Surrogate-model predictions for known or invented materials:

ML-r²SCAN+rVV10 run on Chevrel phase InMo₆S₈, neutral V_S center, S-rich conditions finished: formation energy = 2.80 eV
ML-DFT-r2SCAN run on CaCTeO₅ in Pbca, No. 61, paired Ca-on-Te and Te-on-Ca antisites, charge: 0 finished: antisite pair formation energy (nearby sites) = 1.98 eV
ML-RPBE run on Ba2PtCu in Amm2, (131) surface finished: surface energy = 0.32 J m-2
ML-DFT-PBEsol run on Hf₄Ta₇Mn in P4/mmm, No. 123 finished: formation energy = 0.07 eV/atom